Surrogate-model predictions

Crystal; Theory; Remark; Work of separation [J/m²]
Sr(111)/niobium monoxide-structured NbO(110); ML-r2SCAN+rVV10; this method has passed no lab check, and failed one on pairs that react; 1.9
hexagonal BN(0001)/cubic CuI(111)A stack; ML-r2SCAN+rVV10; -; 0.2
Fd-3m YIr2(110) on Fm-3m Cs2TeCl6(110); ML-r2SCAN+rVV10; this method failed a lab check: work of separation; 1.4
SrSn2As2(0001)/PtSn(10-10) stack; ML-r2SCAN+rVV10; -; 0.8
Rh(111)/ZrO2(100) (polar orthorhombic hafnia type); ML-r2SCAN+rVV10; this method failed a lab check: a work of adhesion's change between two substrates; 1.6
Pm-3m SrMg(100) on P-6m2 WN(0001); ML-r2SCAN+rVV10; -; 3.9
ZrIr3(100)/CaZn2As2(10-11) stack; ML-r2SCAN+rVV10; this method failed a lab check: work of separation; 3
ZrNi3(0001)/La2Si2O7(001) stack; ML-r2SCAN+rVV10; this method failed a lab check: work of separation; 1.6
TlBiS2(10-14)/Mg3Sb2(0001) stack; ML-r2SCAN+rVV10; -; 1
Ir(100)/Xe(111) stack; ML-r2SCAN+rVV10; this method failed a lab check: work of separation; 0.3
I41md TaAs(001) on Pnma SrZnO2(001); ML-r2SCAN+rVV10; this method failed a lab check: work of separation; 2.6
HgIn(01-12)/Cr3C2(001) stack; ML-r2SCAN+rVV10; -; 2.4
Na2Se(111)/Rb2S(111) stack; ML-r2SCAN+rVV10; -; 0.3
Ta2Se3(10-1)/Ca2SnO4(101) stack; ML-r2SCAN+rVV10; this method failed a lab check: work of separation; 1
Na4OI2(001)/Sr2Sn(100) stack; ML-r2SCAN+rVV10; -; 0.3
ZnSe(110)/Rb2TeCl6(110) stack; ML-r2SCAN+rVV10; -; 0.3
Nb3B2(111)/AuSn(10-10) stack; ML-r2SCAN+rVV10; -; 2.9
RuAl(110)/Mg2Si(110) stack; ML-r2SCAN+rVV10; this method failed a lab check: work of separation; 2.7
Tl(0001)/rock salt-structured ZrN(001); ML-r2SCAN+rVV10; this method has passed no lab check, and failed one on pairs that react; 1.2
Gd3NbO7(010)/Cu3VS4(100) stack; ML-r2SCAN+rVV10; -; 0.9
LaH2(111)/PtIn2(111) stack; ML-r2SCAN+rVV10; -; 1.3
Ca(111)/Zr3AlN(001) stack; ML-r2SCAN+rVV10; -; 1.7
Nb4O5(100)/cubic La(100) stack; ML-r2SCAN+rVV10; -; 3.2
Ti2AlC(0001)/NbSe2(0001) stack; ML-r2SCAN+rVV10; -; 3.3
P6/mmm SrAg5(11-21) on R-3c Ga2O3(01-12); ML-r2SCAN+rVV10; this method failed a lab check: work of separation; 1.4
Nb4N5(001)/monoclinic HfZrO4(001) [ferroelectric hafnia (100)] stack; ML-r2SCAN+rVV10; this method failed a lab check: work of separation; 2.2
Pm-3n Nb3Sn(100) on Im-3m Ra(100); ML-r2SCAN+rVV10; -; 1.6
La2BiO2(101)/NbRh3(100) stack; ML-r2SCAN+rVV10; -; 2.5
MgSiAs2(100)/Cu2ZnSiTe4(103) stack; ML-r2SCAN+rVV10; -; 0.9
tetragonal MoO2(101)/SiO2(101) [P41212] stack; ML-r2SCAN+rVV10; this method failed a lab check: work of separation; 2.9
Pb(111) on LaGaO3(120) (orthorhombic perovskite structure); ML-r2SCAN+rVV10; this method failed a lab check: a work of adhesion's change between two substrates; 0.6
Cmcm Hf3AlN(010) on P-3m1 Co2AlSi2(0001); ML-r2SCAN+rVV10; -; 4.2